According to ML-r2SCAN+rVV10, PdGa(110) (P2<sub>1</sub>3) with a TaAs(001) (I4<sub>1</sub>md) overlayer, fit 3 has a Φ(TaAs) − Φ(PdGa) of -0.29 eV.
According to ML-r²SCAN, Al<sub>3</sub>IrSc<sub>3</sub>Si<sub>2</sub> (P-62m, hexagonal) has an ε<sub>2</sub>^inter(1 eV) of 14.7.
At the ML-r2SCAN + spin-orbit coupling level, CaSnS3 (C2/c) shows a linear spin-splitting coefficient for holes of 0.0000 eV Å.
At the ML-r2SCAN+rVV10 level, As<sub>3</sub>NaPrSn (P6<sub>3</sub>mc, hexagonal) shows a conduction-band density-of-states effective mass of 0.88 m₀.
According to ML-r2SCAN+rVV10, LaPo<sub>4</sub>Zn<sub>3</sub> (Cccm, orthorhombic) has a crystal density of 7.57 g/cm3.
At the ML-r²SCAN level, W2PtGa3 (P63/mmc) shows a C<sub>abs</sub>/V of a small sphere in water (700–1350 nm) of 4.82 μm²/μm³.
According to ML-r²SCAN, Cr<sub>2</sub>S<sub>2</sub>Se (Pnnm, orthorhombic) has an estimated minimum direct band gap of 0.73 eV.
According to ML-r²SCAN, AlAu<sub>6</sub>Ga<sub>2</sub> (C2/m, monoclinic) has a reflectance at 650 nm of 74.7 %.